Task: estimate the ML-HSE06 hybrid DFT result for Cr<sub>13</sub>Cu<sub>9</sub>IrO<sub>40</sub> (P-1).
Answer: estimated energy gap 0.43 eV